Estimated by a model fitted to DFT

crystal & symmetry & case & theory & remark & trap level E$_{t}$ − E$_{v}$ (2-/3-) [eV] \\
\hline
monoclinic HfO2 & P21/c & In on Hf's site next to Re on Hf's site & estimated HSE06 & shallow levels aren't counted & 5.32 \\